Estimates, from a fitted model

# ML-estimated optical dielectric constant; ML-estimated band gap energy [eV]; ML-estimated formation enthalpy [eV/at.]; ML-estimated bulk modulus [GPa]; ML-estimated Debye temperature [K]
MgSc3I9Cl2: 4.23 2.99 -1.5 15.8 141
LiCaAs: 7.7 1.79 -1.2 46.2 386
PdOsO4: 11.6 0.58 -0.9 212 387
In0.54Ga0.46As: 11.7 0.75 -0.33 65 274
Ga3C4: 7.3 1.92 0.24 115 526
cubic Sr4O3S [P-43m]: 3.74 4.12 -2.9 75 349
TbTiO3: 4.41 1.14 -3.6 166 468
Ce0.2Lu0.8VO4: 3.96 3.39 -3.1 140 401
Al0.576Cu0.064In0.13Ga0.23As: 9.5 1.54 -0.46 68 321
BePb3Br14: 4.37 2.23 -0.70 11.9 104
Ni7Si6Cl2O18: 3.10 4.38 -2.3 122 581
Cu0.9Zn0.1O: 6.9 1.58 -0.8 135 334
V1.13Se0.77S1.23: 15.5 0.44 -1.0 53 280
La0.81Ba1.19NiO4.08: 5.4 1.05 -2.6 113 341
B0.92S0.03O0.97: 2.85 5.37 -2.1 54 617
TlGaO2: 4.57 3.16 -1.6 67 242